Surrogate-model predictions

[ML-r2SCAN] 4H-SiC, Sn on interstitial sites [+1]: rate-limiting migration barrier = 3.05 eV